Estimated by a model fitted to DFT

We ran ML-predicted r²SCAN+rVV10 on P4/mmm FePd(001) on Cmce KO(110) (remark: this method failed a lab check: work of separation) and found that its W_sep is 1.2 J/m^2.
When monoclinic NbSb2(20-1)/cubic LaMg(100) is calculated with ML-predicted r²SCAN+rVV10, the W_sep is 2.2 J/m^2.